Predictions of a model fitted to DFT for possibly hypothetical materials

Crystal  Space group  System  Functional  Frequency at which the normalised accumulated lattice thermal conductivity reaches 90% [1/cm]
Mg3SeTe2  Cc, No. 9  at a temperature of 300 K  ML-DFT-r2SCAN  74
BeTa2O6  Cc  at 300 K  ML-DFT-r2SCAN  160
Cs2YAuBi2  Ibam, No. 72  at a temperature of 300 K  ML-DFT-r2SCAN  72
LaAgSeS  P21/c, No. 14  at a temperature of 300 K  ML-DFT-r2SCAN  113
LaIn7O12  I41md, No. 109  at a temperature of 300 K  ML-r²SCAN+rVV10  125
La4Zr3O12  P1  at 300 K  ML-DFT-r2SCAN  184
CeMoF6  R3m  at 300 K  ML-r²SCAN+U  167
K2PtO2  C2/c  at 300 K  ML-DFT-r2SCAN  166
Na4Al3As3O12  P-43n, No. 218  at a temperature of 300 K  ML-DFT-r2SCAN  118
NaDyS2  P-3, No. 147  at a temperature of 300 K  ML-r²SCAN+rVV10  129
Sr2TiOF6  Cc  at 300 K  ML-DFT-r2SCAN  393
KWO2F3  Imma, No. 74  at a temperature of 300 K  ML-DFT-r2SCAN  399
CsDyS2  R-3m, No. 166  at a temperature of 300 K  ML-r²SCAN+rVV10  108
PtAl2Se4  P-3m1, No. 164  at a temperature of 300 K  ML-DFT-r2SCAN  97
Cu(O2)F2  C2/m, No. 12  at a temperature of 300 K  ML-DFT-r2SCAN  187
Rb5AuO4  C2/m  at 300 K  ML-DFT-r2SCAN  127
Ag3TaSe4  P-43m  at 300 K  ML-r²SCAN+rVV10  47
MnGeSi2N5  P-4m2, No. 115  at a temperature of 300 K  ML-DFT-r2SCAN  270
BaSnS2  P21/m, No. 11  at a temperature of 300 K  ML-r²SCAN+rVV10  107
RuAs2  Pnnm, No. 58  at a temperature of 300 K  ML-DFT-r2SCAN  207
K3ZnCoF7  P63/m  at 300 K  ML-r²SCAN+U  213
AgAcO2  R-3m  at 300 K  ML-DFT-r2SCAN  103
PdHf2S6  P-1, No. 2  at a temperature of 300 K  ML-r²SCAN+rVV10  119
LuSnF7  P21/c, No. 14  at a temperature of 300 K  ML-DFT-r2SCAN  135